crystal	functional	remark	formation energy E_f [eV per atom]
a-AgGeSiSb (atomic ratio Ag:Ge:Si:Sb = 8:43:31:18)	ML-r2SCAN+rVV10	a learned potential made the glass	0.23
FeSiP amorphous alloy (atomic ratio Fe:Si:P = 88:3:9)	ML-r2SCAN	a learned potential made the glass	-0.01